Estimates, from a fitted model

Importantly, the ML-estimated refractive index of Bi$_7$Al$_{10}$PO$_{28}$ is 2.07.
Importantly, the ML-estimated thermal conductivity of Ag$_3$SbTe$_4$ is 2.10 W/(m K).
Importantly, the ML-estimated energy of formation of Cu$_2$Sr is -0.05 eV per atom.
Importantly, the ML-estimated melting point of KScCl4 is 773 K.
Importantly, the ML-estimated band gap of Cu3S6Br2O18 is 2.3 eV.
Importantly, the ML-estimated volume per atom V₀ of NiBe$_2$TbH$_7$ is 8.22 Å³.
Importantly, the ML-estimated volume per atom V₀ of Na$_{0.94}$Li$_{0.06}$F is 12.36 Å³.
Importantly, the ML-estimated thermal conductivity of Y4Ge3O12 is 4.72 W/(m K).
Importantly, the ML-estimated thermal conductivity of CaGeSn is 14.0 W/(m K).
Importantly, the ML-estimated volume per atom V₀ of Mn$_2$SnS$_{3.84}$Te$_{0.16}$N$_4$ is 22.3 Å³.
Importantly, the ML-estimated Debye temperature Θ_D of Cr$_2$CS is 694 kelvin.
Importantly, the ML-estimated lattice parameter c of Sn$_2$LiHo (space group P4/nmm, tetragonal) is 6.06 ångströms.